# Approximate values from a learned model for known or invented materials (not calculations)

When Fr3SrCa2F9 (P-3m1) is calculated with ML-r²SCAN, the hole mass (in the ab plane) is 9.8 m_e.

We ran ML-r²SCAN on N1 O4 Tb1 (No. 141) and found that its hole mass (in the ab plane) is 2.29 m_e.

When Au1 K5 P2 (No. 194) is calculated with ML-r²SCAN+rVV10, the hole mass (in the ab plane) is 3.7 m_e.

When Cs1 La1 O2 (No. 122) is calculated with ML-r²SCAN, the hole mass (in the ab plane) is 2.42 m_e.

We ran ML-r²SCAN on Cs3 F9 Mg2 Sn1 (No. 164) and found that its hole mass (in the ab plane) is 3.5 m_e.

When Mo3 N1 O18 Sc2 Sr6 (No. 139) is calculated with ML-r²SCAN+U, the hole mass (in the ab plane) is 2.60 m_e.

When Ca1 O11 Sb4 (No. 182) is calculated with ML-r²SCAN, the hole mass (in the ab plane) is 8.7 m_e.

We ran ML-r²SCAN+U+rVV10 on CeNiAt6 (P-31m) and found that its hole mass (in the ab plane) is 1.32 m_e.

When Zr(SeO3)2 (P-3m1) is calculated with ML-r²SCAN, the hole mass (in the ab plane) is 2.36 m_e.

We ran ML-r²SCAN on Cl1 Li1 Mg1 S4 Ta2 (No. 188) and found that its hole mass (in the ab plane) is 0.74 m_e.

We ran ML-r²SCAN on C3 Fr2 Hf1 O9 (No. 176) and found that its hole mass (in the ab plane) is 13.1 m_e.

We ran ML-r²SCAN+rVV10 on K2RbBi (P63/mmc) and found that its hole mass (in the ab plane) is 2.77 m_e.

When CsKRuF6 (P312) is calculated with ML-r²SCAN, the hole mass (in the ab plane) is 38 m_e.

When CaBr6F8 (R-3) is calculated with ML-r²SCAN, the hole mass (in the ab plane) is 8.0 m_e.

When Bi1 Co2 In1 Nb2 (No. 122) is calculated with ML-r²SCAN, the hole mass (in the ab plane) is 0.62 m_e.

When Br2 Rb1 (No. 139) is calculated with ML-r²SCAN+rVV10, the hole mass (in the ab plane) is 5.0 m_e.

We ran ML-r²SCAN on F2 I1 K1 (No. 166) and found that its hole mass (in the ab plane) is 2.23 m_e.

When In2 S3 Se1 Y2 (No. 156) is calculated with ML-r²SCAN+rVV10, the hole mass (in the ab plane) is 0.67 m_e.

When Mg2 Mo1 O6 Zn1 (No. 146) is calculated with ML-r²SCAN, the hole mass (in the ab plane) is 2.11 m_e.

We ran ML-r²SCAN on LaBi(PO4)2 (P-3m1) and found that its hole mass (in the ab plane) is 2.08 m_e.

We ran ML-r²SCAN+rVV10 on rubidium uranate (Rb2UO4) (No. 139) and found that its hole mass (in the ab plane) is 2.71 m_e.

When As1 Cs2 Mg2 P1 (No. 99) is calculated with ML-r²SCAN+rVV10, the hole mass (in the ab plane) is 0.54 m_e.

We ran ML-r²SCAN+rVV10 on α-NaFeO2-type KBiSe2 and found that its hole mass (in the ab plane) is 1.06 m_e.

We ran ML-r²SCAN+rVV10 on CsLiF2 (R-3m) and found that its hole mass (in the ab plane) is 5.6 m_e.